Estimated by a model fitted to DFT

According to surrogate HSE06, In on Mo's site next to Li on Mo's site in 2H-MoS2 in P63/mmc (remark: shallow levels aren't counted) has a transition level above valence band (-2/-3) of 0.95 eV.
At the ML-estimated HSE06 level, the As_{Hf}–C_{O} center in ferroelectric orthorhombic hafnium dioxide (remark: shallow levels aren't counted) shows a transition level above valence band (+7/+5) of 1.26 eV.
According to surrogate r²SCAN, copper interstitial migration in cubic carbon in Fd-3m, No. 227 (diamond-cubic, charge state +2) has a migration barrier of 0.6 eV.
According to ML-HSE06, La on Zr's site next to S on O's site in HfZrO4 in Pc (an ordered alloy) (remark: shallow levels aren't counted) has a transition level above valence band (+1/-1) of 2.32 eV.
According to ML-HSE06, Ag on Si's site next to interstitial O in β-Si3N4 in P63/m has a binding energy (positive if they attract) (Ag_Si(-1) + O_i(0) → Ag_Si–O_i(-1)) of 1 eV.
At the estimated HSE06 level, the Ti_{Zr}–W_{Zr} center in monoclinic zirconium oxide in P2₁/c, No. 14 shows a binding energy (positive if they attract) (Fermi level at mid-gap) of 0.25 eV.
At the ML-predicted HSE06 level, the Sc_{Y}–Zr_{Y} center in bixbyite yttrium(III) oxide shows a binding energy (positive if they attract) (Sc_Y(0) + Zr_Y(-1) → Sc_Y–Zr_Y(-1)) of 0.15 eV.
According to ML-predicted HSE06, the As_{Si}–C_{Ge} center in zinc-blende Si₀.₅Ge₀.₅ in F-43m, No. 216 (ordered arrangement of the alloy atoms) (remark: shallow levels aren't counted) has a transition level below conduction band (0/-1) of 0.19 eV.
According to ML-estimated r²SCAN, vacancy-assisted diffusion of substitutional nitrogen on silicon sites in cubic carborundum in F-43m, No. 216 (3C, charge state 0) has a migration barrier of 6.18 eV.
At the estimated HSE06 level, the Be_{Si}–C_{O} center in low quartz (silicon dioxide) (remark: shallow levels aren't counted) shows a transition level below conduction band (+2/+1) of 4.9 eV.
At the estimated HSE06 level, the Mn_{Ga}–W_{Ga} center in wurtzite gallium(III) nitride in P6₃mc, No. 186 shows a binding energy (positive if they attract) (Mn_Ga(-1) + W_Ga(+1) → Mn_Ga–W_Ga(0)) of 0.74 eV.
At the surrogate HSE06 level, Zr on Ga's site next to interstitial Na in β-Ga2O3 in C2/m shows a binding energy (positive if they attract) (Fermi level at mid-gap) of -0.34 eV.
At the ML-predicted HSE06 level, a vacancy of Ge next to interstitial K in diamond-cubic Ge in Fd-3m (remark: shallow levels aren't counted) shows a transition level above valence band (0/-1) of 0.09 eV.
At the ML-estimated HSE06 level, the As_{Al}–Mg_{Al} center in wurtzite aluminium nitride (remark: shallow levels aren't counted) shows a transition level above valence band (-1/-3) of 5.45 eV.
At the surrogate HSE06 level, Te on Si's site next to interstitial Cu in diamond cubic Si in Fd-3m shows a binding energy (positive if they attract) (between neutral defects) of 0.61 eV.
According to ML-HSE06, the Y_{Ge}–Feᵢ center in α-quartz germanium oxide in P3₁21, No. 152 (remark: shallow levels aren't counted) has a transition level below conduction band (+2/+1) of 4.85 eV.